the junction between InGaAs (In fraction 0.6875) and GaAsSb (Sb fraction 0.0625) on GaSb(001) was studied in ML-HSE06+SOC (remark: this method failed a lab check), where its valence-band offset (In0.6875Ga0.3125As minus GaAs0.9375Sb0.0625) equals -0.26 eV.

monoclinic ordered Hf2.5Zr0.5Sb2(001) surface in C2/m, No. 12 was studied in ML-r2SCAN meta-GGA, where its WF equals 3.56 eV.

Within ML-r2SCAN+rVV10, monolayer Bi2Se3 on NbC(100) is found to have an unrelaxed work of separation W_sep of 0.66 J m⁻².

hexagonal cesium scandium selenide CsScSe2 in P6_3/mmc, No. 194 was studied in ML-HSE06 hybrid DFT, where its predicted bandgap energy equals 2.22 eV.

crystalline Ir3Cu on amorphous ZrO2 with 7 O/nm² between them was studied in ML-r2SCAN meta-GGA (remark: a learned potential made the glass), where its unrelaxed work of separation equals 1.78 J m⁻².

Within ML-r2SCAN+rVV10 with HSE06 band edges, monolayer PtS2 on TiC(100) (remark: this method failed a lab check) is found to have a Φ_Bn of 0.72 eV.

Within ML-r2SCAN with hybrid band edges, amorphous Ti0.6Al0.4O1.8 on Si (remark: a learned potential made the glass; this method failed a lab check) is found to have a conduction-band offset (Ti0.6Al0.4O1.8 minus Si) of 0.33 eV.

trigonal PbSi2O6 in P-31m, No. 162 was studied in ML-r2SCAN meta-GGA, where its optical dielectric constant equals 4.83.

Within ML-r2SCAN meta-GGA, rhombohedral Ti4Ge2C3(0001) surface in R-3m, No. 166 is found to have a WF of 5.37 eV.

Within ML-r2SCAN+rVV10, orthorhombic Cd3Ga2As2Se2S in Imm2, No. 44 is found to have an isotopically pure average lattice thermal conductivity at 300 K (r2SCAN, BTE) of 5.7 W m⁻¹ K⁻¹.

Within ML-r2SCAN+U, monoclinic SrMn4V8Se4O10 in P2_1/m, No. 11 is found to have a m_e* of 3.2 m0.

Within an ML model of the study of a defect (r2SCAN, against HSE06's band edges, with one trapped carrier's self-interaction removed), interstitial Cu in BiFe2SbO6 in R3 (remark: further charges may be stable) is found to have a mid-gap defect formation energy in the most favourable chemical-potential limit of 1.88 eV.

Within ML-r2SCAN meta-GGA, the (10-12) surface of Ru3N2 in P-3m1 is found to have a WF of 4.75 eV.

triclinic Sc2In4Sb3N3(120) surface in P1, No. 1 was studied in ML-r2SCAN meta-GGA, where its surface energy σ equals 0.52 J m⁻².

Within ML-r2SCAN+rVV10, melt-quenched amorphous Si-Y-Al-O-N (cation ratio Si:Y:Al = 50:30:20, N/(N+O) = 0.07) (remark: a learned potential made the glass) is found to have a ρ of 3.48 g/cc.

the a-SiO2/a-HfO2 interface with NbO_x interlayer was studied in ML-r2SCAN meta-GGA (remark: a learned potential made the glass; this method failed a lab check; the HfO2 is largely crystalline), where its threshold voltage shift equals -0.238 V.